Predictions of a model fitted to DFT for real and hypothetical materials (not simulated directly):

ML-r2SCAN predicts that the La-Au compound La5Au (Cm, monoclinic) has a K0 of 29.9 GPa. ML-r2SCAN predicts that the lead titanium oxide Pb3TiO5 (P2_1/m, monoclinic) has a K0 of 30.6 GPa. ML-r2SCAN gives Nd4GeO8 (Pnma, orthorhombic) a K0 of 117 GPa. ML-r2SCAN+rVV10 gives Cd2MgP6O18 (R-3m, rhombohedral) a K0 of 82 GPa. ML-r2SCAN+rVV10 gives the lithium calcium oxide Li2CaO2 (Pnma, orthorhombic) a K0 of 93 GPa. ML-r2SCAN gives Y4CaSi3O13 (P6_3, hexagonal) a K0 of 136 GPa. ML-r2SCAN gives Ir4In3Sn (I4/mmm) a K0 of 198 GPa. ML-r2SCAN+D4 predicts that Si2Te3I2 (P-4, tetragonal) has a K0 of 9.0 GPa. ML-r2SCAN+U predicts that the barium sodium cobalt oxide Ba2NaCo6O12 (P2_1/m, monoclinic) has a K0 of 118 GPa. ML-r2SCAN+rVV10 predicts that the barium neodymium nitride Ba2NdN2 (P-3m1, trigonal) has a K0 of 33.8 GPa. ML-PBEsol predicts that the Sr-Co-In compound SrCo2In9 (I4_1/amd, tetragonal) has a K0 of 68 GPa. ML-r2SCAN predicts that Y4CPS2 (P-43m, cubic) has a K0 of 99 GPa.